compound & symmetry & system & method & remark & result \\
\hline
Al$_{8}$MgCa$_{3}$ & R3m & - & ML-DFT (r2SCAN) & - & intrinsic resistivity at 300 K 14.4 uOhm cm \\
ordered MgTe$_{0.25}$S$_{0.75}$ & P$\bar{4}$3m & S$_{\mathrm{i}}$ center, optimal growth conditions for forming the defect & ML-r²SCAN+rVV10 with HSE06 band edges & further charges may be stable & defect formation energy at mid-gap 2.23 eV \\
K(110)/monazite-type LaPO$_{4}$(010) & - & - & ML-r²SCAN+rVV10 with HSE06 band edges & - & n-SBH 1.87 eV \\
In$_{2}$BaO$_{3}$ & P6$_{3}$22 & - & ML-r²SCAN+rVV10 & without LO-TO splitting & ω$_{max}$(Γ) 605 cm^-1 \\
a-Zr$_{83}$Al$_{11}$Ir$_{6}$ & - & - & ML-DFT (r2SCAN) & a learned potential made the glass & density 6.85 g cm⁻³ \\
amorphous Si84Ba16 oxynitride with 77% N & - & - & ML-r²SCAN+rVV10 & a learned potential made the glass & E-modulus 144 GPa \\
Y2SnAl & Amm2 & (100) surface & ML-DFT (r2SCAN) & - & γ$_{surf}$ 1.06 J/m^2 \\
CrReO4 & P2/c & - & ML-r²SCAN+U & - & formation energy -1.97 eV atom⁻¹ \\
Al$_{2}$La$_{2}$SrO$_{7}$ & I4/mmm & Mn$_{\mathrm{Sr}}$ center & ML-hybrid DFT (HSE06) & further charges may be stable & trap level E$_{t}$ − E$_{v}$ (+1/0) 1.34 eV \\
NbAl$_{3}$Ba$_{3}$Si$_{2}$O$_{14}$ & P321 & neutral V$_{\mathrm{O}}$ center, at the O-rich extreme & ML-DFT (r2SCAN) & - & formation energy E$_{f}$ 6.16 eV \\
V$_{6}$Pa$_{3}$HfK$_{3}$O$_{26}$ & P$\bar{3}$m1 & interstitial protactinium diffusion, ion charge: 2, path: the easiest & ML-r²SCAN on a learned potential's paths & - & diffusion barrier 1.97 eV \\
melt-quenched amorphous B$_{0.65}$Al$_{0.35}$O$_{1.072}$N$_{0.285}$ & - & - & ML-r²SCAN with HSE06's shift & a learned potential made the glass; this method failed a lab check & predicted Tauc band gap 5.63 eV \\
SrIr2 & Fd-3m & neutral Sr vacancy, Sr-rich & ML-DFT (r2SCAN) & - & formation energy E$_{f}$ 2.50 eV \\
Al$_{3}$Rh$_{4}$Nb & I4/mmm & (1 0 0) surface plane & ML-DFT (r2SCAN) & - & WF 4.70 eV \\
Ti$_{6}$CoLaSr$_{17}$Si$_{2}$O$_{36}$ & I4mm & - & ML-DFT (r2SCAN) & - & high-frequency dielectric constant ε$_{∞}$ (r2SCAN) 4.45 \\
GaCd$_{2}$PN$_{4}$ & I$\bar{4}$ & neutral V$_{\mathrm{N}}$ center, at the N-rich extreme & ML-DFT (r2SCAN) & - & formation energy E$_{f}$ 2.60 eV \\
amorphous Al52Hf29Mg19 oxide & - & - & ML-r²SCAN+rVV10 & a learned potential made the glass & density 5.45 g cm⁻³ \\
C$_{16}$H$_{12}$N$_{2}$O & P6$_{3}$ & - & ML-r²SCAN+rVV10 & - & hole mass 8.5 mₑ \\
BaSi$_{2}$O$_{5}$ (barium disilicate) & Pnma & - & ML-DFT (r2SCAN) & - & electronic part of the relative permittivity (ε$_{el}$) 2.65 \\
Pd$_{12}$Mn$_{3}$As & P4/mmm & - & ML-DFT (r2SCAN) & - & plasma energy ħω_p 3.78 eV \\
Pt$_{3}$PbO$_{8}$ & P2 & (0 0 1) surface plane & ML-DFT (r2SCAN) & - & γ$_{surf}$ 1.31 J/m^2 \\
ZrN on ZnSe(001) & - & - & ML-DFT (r2SCAN) & - & interfacial energy γ 0.77 J/m^2 \\
GdCsSeTe & P6$_{3}$mc & - & ML-r²SCAN+rVV10 & - & hole mass 0.82 mₑ \\
In$_{4}$Pd$_{3}$Fe & R3 & (10$\bar{1}$1) surface plane & ML-RPBE & - & RPBE-calculated hydrogen adsorption energy ΔE_H* -0.03 eV \\
Sn$_{3}$SbO$_{8}$ & Immm & - & ML-DFT (r2SCAN) & - & shear modulus 89 GPa \\
GaIn2N3 & Cm & at 300 K & ML-DFT (r2SCAN) & - & isotopically pure lattice thermal conductivity 65 W/(m K) \\
In$_{0.5625}$Ga$_{0.4375}$As/Al$_{0.125}$Ga$_{0.875}$As$_{0.1875}$Sb$_{0.8125}$ heterojunction on GaSb(001) & - & - & ML-HSE06 + SOC & this method failed a lab check & conduction band offset of Al$_{0.125}$Ga$_{0.875}$As$_{0.1875}$Sb$_{0.8125}$ with respect to In$_{0.5625}$Ga$_{0.4375}$As 0.70 eV \\
MnCrSbF6 & I4cm & - & ML-DFT (r2SCAN) & - & shear modulus 13.5 GPa \\
K3InI4 & I4/mmm & - & ML-r²SCAN+rVV10 & - & hole mass 0.44 mₑ \\
Sr$_{3}$Se$_{2}$Br$_{2}$ & R$\bar{3}$m & (10$\bar{1}$7) surface plane, from the bulk band edges & ML-hybrid DFT (HSE06) & - & ionization potential (IP) 5.72 eV \\
AlN (aluminium nitride) & P6$_{3}$mc & Si$_{\mathrm{Al}}$ center & an ML model of the study of a defect (r²SCAN, against HSE06's band edges, with one trapped carrier's self-interaction removed) & further charges may be stable & defect formation energy for a midgap Fermi level, minimized over the allowed atomic chemical potentials -0.49 eV \\
NbCu$_{3}$O & Pm$\bar{3}$m & - & ML-DFT (r2SCAN) & without LO-TO splitting & ω$_{max}$(Γ) 492 cm^-1 \\